Estimated by a model fitted to DFT

| crystal | symmetry | case | functional | remark | ε(3-/5-) − E_v [eV] |
|---|---|---|---|---|---|
| monoclinic HfO2 | P21/c | Lu on Hf's site next to a vacancy of Hf | ML-HSE06 | shallow levels aren't counted | 2.39 |